Estimated by a model fitted to DFT

| Crystal | Space group | Case | Theory | Migration barrier [eV] |
|---|---|---|---|---|
| AlAs | F-43m | O migration by the interstitial mechanism, zinc-blende, charge -2 | ML-HSE06 | 1.95 |
| monoclinic Al2O3 | C2/m | Al-vacancy-assisted migration of Al-site Nb, θ-phase, charge state -1 | estimated r²SCAN | 2.82 |
| cubic CaF2 | Fm-3m | migration of the Cr interstitial, fluorite-type, charge state +3 | ML-estimated r²SCAN | 2.4 |
| cubic SiC | F-43m | Si-vacancy-assisted migration of Si-site Ti, 3C, charge state +4 | estimated r²SCAN | 4.97 |